Provenance: each value below was estimated by a machine-learned model emulating the named method, and none was calculated or measured. Some random noise has been added.

With the estimated r2SCAN functional, the relaxed work of separation (impurity left on the energetically preferred surface) for RuAl(110)/orthorhombic perovskite-type SrHfO3(001) with 6.4e14 atoms/cm² of Zr between film and substrate (remark: not checked against measurements) works out to 1.45 J/m².
Within estimated r2SCAN, the interfacial work of separation for rhombohedral MoB2-type MoB2(10-14) coated with Ag(001), with C impurities at 4.3e14 cm⁻² at the boundary (remark: not checked against measurements) comes to 1.21 J/m².
If estimated r2SCAN+rVV10 is used for RuAl(110) on baddeleyite-type ZrO2(111) with 0.62 ML of S between them (remark: this method failed a lab check: a work of adhesion's change between two substrates), the resulting work of separation is about 0.4 J/m2.
The entry for W(110) deposited over 1.1e15 atoms/cm² of Cl on rock salt-type TiN(110) (remark: not checked against measurements) records the estimated r2SCAN work of separation after relaxation as 1.93 J/m².
At the estimated r2SCAN level, the relaxed work of separation for an interface holding an amount of O equivalent to 1/3 ML between Ti(0001) and paratellurite-type TeO2(101) (remark: not checked against measurements) is 5.3 J/m².
For the impurity-modified work of separation for Ir(111) on O-ended delafossite-type PtCoO2(0001) with 1.0e15 C atoms per square centimetre where the two meet (remark: this method has passed no lab check, and failed one on pairs that react), the estimated r2SCAN+rVV10 value is 1.3 J/m2.
Applied to the interface between CuAu(101) and monoclinic tungsten trioxide-type WO3(001) containing 1.0e15 atoms/cm² of Si (remark: this method failed a lab check: a work of adhesion's change between two substrates), estimated r2SCAN+rVV10 gives the relaxed separation energy per unit area as about 1.0 J/m2.
Entry for rock salt-type TaC(001) covered first with N at 11.0 atoms per nm² and then with Sn(100) (remark: not checked against measurements): estimated r2SCAN relaxed work of separation = 0.28 J/m².
Entry for the Ir(111)/baddeleyite-type ZrO2(-111) interface with 0.29 ML of Mg (remark: not checked against measurements): estimated r2SCAN relaxed work of separation (cost per unit area of detaching the film, with the impurity on the more favourable face) = 1.12 J/m2.
Here the relaxed separation work for an overlayer of TiN(001) on TaN-ended Ta2N(11-21) (ε-Fe2N structure) with F at a coverage of 0.38 ML at the buried interface (remark: not checked against measurements) is given by estimated r2SCAN as about 0.7 J/m².
Q: What is the estimated r2SCAN+rVV10 relaxed work of adhesion for RuAl(110) in contact with ReB2(11-20) (rhenium diboride structure) across an interface containing Zr at a coverage of 1/2 ML (remark: this method has passed no lab check, and failed one on pairs that react)? A: 3.75 J/m².
Within the estimated r2SCAN approximation, the interfacial work of separation for Pt(001) on fluorite-type SrF2(111) with an amount of Cr equivalent to 0.60 ML where the two meet (remark: not checked against measurements) takes the value about 0.78 J/m².
Within the estimated r2SCAN+rVV10 approximation, the relaxed work of separation (impurity left on the energetically preferred surface) for the Rh(111)/O-ended PtCoO2(0001) (delafossite structure) interface with Mn impurities at 8.3e14 cm⁻² (remark: this method has passed no lab check, and failed one on pairs that react) takes the value 4.2 J/m2.
In the estimated r2SCAN description of the Ag(111)/Mn5Si3-type Ti5Si3(10-10) boundary decorated with S at an areal density of 2.6 nm^-2 (remark: not checked against measurements), the film-substrate work of separation (including relaxation, with the impurity remaining on the surface where it is more stable) is about 1.3 J/m².
Property: work of separation (relaxed, with the impurity staying on whichever surface gives the lower energy); system: a film of TiN(001) on Al-ended 211 MAX-type Ti2AlC(0001) with 4.1e14 Cl atoms per square centimetre at the interface (remark: this method has passed no lab check, and failed one on pairs that react); estimated r2SCAN+rVV10 value: 0.8 J/m2.
With estimated r2SCAN+rVV10, the impurity-modified work of separation for N-ended Ta2N(-12-11) (ε-Fe2N structure) covered first with N at a dose of 2.0e14 cm^-2 and then with Li(110) (remark: this method has passed no lab check, and failed one on pairs that react) is about 2.6 J/m².
For reference, the estimated r2SCAN+rVV10 relaxed separation work for a film of Ir(111) on β-YF3-type YF3(111) with Zr at 5.0 atoms per nm² at the interface (remark: this method failed a lab check: a work of adhesion's change between two substrates) is about 1.34 J/m².
Going by estimated r2SCAN, the relaxed adhesion energy (work per area to split the interface, minimized over which surface keeps the impurity) for Pt(001) on berlinite-type GaPO4(01-12) with O impurities at 1.1e15 cm⁻² trapped beneath the film (remark: not checked against measurements) should be 0.1 J/m².
